| Formula | Method | Remark | Interfacial work of separation [J/m^2] |
|---|---|---|---|
| 2L-FeBr2 | ML-r2SCAN+rVV10 | this method failed a lab check | 0.214 |